Approximate values from a learned model for known or invented materials (not simulated directly)

| compound | space group | system | theory | remark | result |
|---|---|---|---|---|---|
| Zn | P6/mmm, No. 191 | isolated Sr impurity | ML-r²SCAN | - | heat of solution from its element 0.57 eV |
| PaOF3 | Cmcm, No. 63 | oxygen self-interstitial | ML-HSE | further charges may be stable | transition level above valence band (+1/0) 1.56 eV |
| LiYZrS4 | Imma, No. 74 | - | ML-r²SCAN | - | hole mass 0.97 m_e |
| AgGaTeS | I222, No. 23 | - | ML-r²SCAN | - | electron effective mass 0.143 electron masses |